HoPdSn (P-62m) by ML-r²SCAN => imaginary part of the dielectric constant due to interband transitions at 0.75 eV 14
GePt9Ti2 (P4/m) by ML-r²SCAN => imaginary part of the dielectric constant due to interband transitions at 0.75 eV 31
Ag4Bi2InZn3 (P-4m2) by ML-r²SCAN => imaginary part of the dielectric constant due to interband transitions at 0.75 eV 59
Ga8Fe4Cu3Ag3Pt2 (I-4) by ML-r²SCAN => imaginary part of the dielectric constant due to interband transitions at 0.75 eV 62
Al4Nb3Ta9V16 (R-3m) by ML-r²SCAN => imaginary part of the dielectric constant due to interband transitions at 0.75 eV 59
Y12Al8InSn3Rh4Au8 (P4/mmm) by ML-r²SCAN => imaginary part of the dielectric constant due to interband transitions at 0.75 eV 32
Ti2VNi3 (P4/mmm) by ML-r²SCAN => imaginary part of the dielectric constant due to interband transitions at 0.75 eV 55
Cu3P3Sb2Sn8 (Pmmm) by ML-r²SCAN => imaginary part of the dielectric constant due to interband transitions at 0.75 eV 58
As4Cr2Pt3Sr2Ti2 (P1) by ML-r²SCAN => imaginary part of the dielectric constant due to interband transitions at 0.75 eV 17
Mg6Pt2Ru (P-3m1) by ML-r²SCAN => imaginary part of the dielectric constant due to interband transitions at 0.75 eV 46
In2MnPd4Zr (P4/mmm) by ML-r²SCAN => imaginary part of the dielectric constant due to interband transitions at 0.75 eV 32
Nb2SiTe5 (Cmcm) by ML-r²SCAN+rVV10 => imaginary part of the dielectric constant due to interband transitions at 0.75 eV 12